Estimates, from a fitted model

Columns: ML-estimated formation enthalpy [eV/atom]; ML-estimated Debye temperature [K]; ML-estimated polycrystalline bulk modulus [gigapascals]; ML-estimated total thermal conductivity [W/m·K]
Ta4Co2O11 | -2.69, 460, 210, 3.6
TeCl2O2 | -0.76, 200, 19, 1.9
Ta0.96Nb0.04Ge0.83 | -0.38, 360, 200, 8
CoZnCs3I7 | -1.18, 110, 12, 0.49
SnCs4F8 | -2.97, 180, 26, 0.68
SeRu | -0.29, 300, 140, 10
FeI2O6 | -0.69, 260, 42, 2.3
GdF2 (Fm-3m, cubic) | -3.84, 300, 80, 3.8
B2Te3 | 0.06, 190, 23, 6.7
Pt3Si4 | -0.53, 310, 180, 31
VSb5O10 (P212121, orthorhombic) | -1.66, 280, 34, 1.6
Ta3Ga | -0.17, 240, 210, 12
GdKO2 | -3.00, 370, 80, 4.8
HfHgO3 | -2.44, 300, 160, 3.2
BeP | -0.44, 730, 100, 17
Zr0.3Ti0.7Zn2 | -0.33, 350, 110, 19
Si3Pd5 | -0.65, 300, 170, 21
Ru5CoZr2 | -0.36, 370, 220, 20
PdRh6 | 0.00, 450, 250, 120
Sc3C2 | -0.71, 550, 110, 9
CsGeI7Ni2 | -0.58, 110, 15, 0.52
Cu17Gd2 | -0.10, 300, 110, 53
AlSiMo | -0.44, 590, 180, 13
HfAl1.14Zn1.86 (Pm-3m) | -0.42, 380, 110, 50